ML-r²SCAN+rVV10 gives the Zr-ended orthorhombic perovskite-structured CaZrO₃(010)–Sr(111) interface (remark: this method failed a lab check) a contact angle θ of 0 °.
ML-r²SCAN+U shifted to the HSE06 gap gives Ti3MnAl4Cr6O32 (P-6m2) a RI at 589 nm of 2.30.
ML-r²SCAN shifted to the HSE06 gap gives CaZn₃S₄ (P222₁, #17) a direct absorption coefficient at 589 nm of 0.0 per μm.
ML-DFT-r2SCAN gives Li₃Ca₂AsO₆ (C2/m, #12) a density ρ of 3.60 g cm⁻³.